Approximate values from a learned model for possibly hypothetical materials:

ML-r²SCAN run on Sc2Ni2Sn (Cmmm), neutral point defect Va_Sc, Sc-rich growth conditions finished: ΔEf = 3.02 eV
ML-r²SCAN run on Ti host with Ru solute at T = 550 K finished: free energy of solute segregation to grain boundaries = -0.54 eV
ML-r²SCAN run on Ba2Cr2OSe2F2 (I4/mmm) finished: plasma frequency ωp = 0.93 eV
ML-r²SCAN run on magnesium thiogallate (C2/c) finished: high-frequency dielectric constant ε∞ (r2SCAN) = 5.15
ML-r²SCAN+rVV10 run on NaAl(SeO4)2 (C2/m), (001) facet finished: valence band maximum below the vacuum level = 6.57 eV
ML-r²SCAN run on ReP3 (Pnma) finished: direction-averaged phonon thermal conductivity of the isotopically pure crystal at room temperature from the Boltzmann transport equation with r2SCAN = 32.0 W/(m K)
ML-r²SCAN+rVV10 with HSE06 band edges run on Ca3BiN(110)/Ba2ZnSb2(110), fit 2 finished: valence band offset Ev(Ca3BiN) − Ev(Ba2ZnSb2) = 0.29 eV
ML-r²SCAN with HSE06 band edges run on AuGa2–6H-SiC(000-1) interface (remark: this method failed a lab check) finished: Ec − EF at the interface = 2.12 eV